Estimated by a model fitted to DFT

## Pm-3m YZn(110) on Fm-3m PbSe(110)
ML-r²SCAN+rVV10 results
remark: this method failed a lab check: work of separation
W_sep: 1.58 J/m2

## WC(11-20) [P-6m2]/GeO2(10-11) [P3121] stack
ML-r²SCAN+rVV10 results
remark: this method failed a lab check: work of separation
W_sep: 2.45 J/m2

## Na(111) [Im-3m]/ZrNi3(10-10) [P63/mmc] stack
ML-r²SCAN+rVV10 results
W_sep: 1.53 J/m2

## P-3m1 SiTe2(01-11) on I4/mmm MoSi2(101)
ML-r²SCAN+rVV10 results
W_sep: 1.56 J/m2

## InP(110) [F-43m]/C(111) [Fd-3m] stack
ML-r²SCAN+rVV10 results
W_sep: 2.21 J/m2

## BaSiN2(010) [Cmce]/BiAlO3(11-20) [R3c] stack
ML-r²SCAN+rVV10 results
W_sep: 0.82 J/m2

## Cu2CdSiTe4(001) [I-42m]/CsAu(110) [Pm-3m] stack
ML-r²SCAN+rVV10 results
W_sep: 0.58 J/m2

## P-3m1 Sb2Te(0001) on P63/mmc GaS(0001)
ML-r²SCAN+rVV10 results
remark: this method failed a lab check: work of separation
W_sep: 0.21 J/m2